Q: What does ML-HSE06 hybrid DFT give for the (110) surface of InGa2LuO6 [C2/c] (from the bulk band edges)?
A: The ionization potential is 7.73 eV.

Task: estimate the ML-r2SCAN meta-GGA result for the a-SiO2/tungsten oxide/a-HfO2 heterostructure with an interlayer cation sheet density of 10.9×10¹⁴ cm⁻² (remark: a learned potential made the glass; this method failed a lab check; the HfO2 is largely crystalline).
Answer: threshold shift -0.222 V

Q: What does ML-DFT (PBEsol) give for the (103) facet of GaCa2SrN [P4/mmm, No. 123]?
A: The work function is 2.51 eV.

Task: estimate the ML-r2SCAN with HSE06 band edges result for a LaRh3/6H-SiC(0001) stack (remark: this method failed a lab check).
Answer: electron barrier 1.19 eV

Task: estimate the ML-r2SCAN+rVV10 result for the (001) facet of BeLiCsCl4 [P21/m, No. 11].
Answer: surface energy 0.18 J/m²

Q: What does ML-r2SCAN+U and HSE06 give for CrTlO2 [R-3m, No. 166]?
A: The static permittivity is 17.0.

Q: What does ML-r2SCAN meta-GGA give for amorphous TaLaGaOx (Ta:La:Ga = 42:41:17) (remark: a learned potential made the glass)?
A: The predicted gap with tail states is 4.02 eV.

Task: estimate the ML-r2SCAN meta-GGA result for the (221) facet of SnIr5Sc2Si2 [P4/mbm, No. 127].
Answer: surface energy 1.73 J/m²

Task: estimate the ML-HSE06 hybrid DFT result for Te vacancy in BaCuTeF [P4/nmm] (remark: further charges may be stable).
Answer: transition level above valence band (0/-1) 1.70 eV

Q: What does ML-HSE06 with spin–orbit coupling give for the interface of SnGe (25% Ge) with In0.1875Ga0.8125As0.625P0.375 grown on GaP(001) (remark: this method failed a lab check)?
A: The electron barrier from the first layer into the second is 0.60 eV.

Task: estimate the ML-G0W0 with spin-orbit coupling result for Sr2GeSb2 [P21/c].
Answer: predicted band gap 0.85 eV

Q: What does ML-HSE06 with spin–orbit coupling give for the interface of In0.4375Al0.5Ga0.0625P with AlGaAs (75% Al) grown on In0.3125Ga0.6875As(001) (remark: this method failed a lab check)?
A: The hole barrier from the first layer into the second is -0.31 eV.

Task: estimate the ML-r2SCAN meta-GGA result for HfMgCuAu [F-43m].
Answer: resistivity at 300 K 21.8 μΩ cm

Q: What does ML-r2SCAN meta-GGA give for Ni9Ti2Zr [R-3m, No. 166]?
A: The mean linear thermal expansion at 300 K is 9.9 ppm/K.

Q: What does ML-r2SCAN meta-GGA give for amorphous Sn–S (13 at.% Sn and 87 at.% S) (remark: a learned potential made the glass)?
A: The static dielectric constant is 7.03.

Task: estimate the ML-r2SCAN meta-GGA result for IrCeGeO [P4/nmm, No. 129].
Answer: plasma frequency 1.58 eV